compound & space group & case & method & ionization energy [eV] \\
\hline
CaSr$_{5}$O$_{6}$ & C2/m, #12 & (100)-oriented surface, from the bulk band edges & ML-DFT (r2SCAN) & 4.0 \\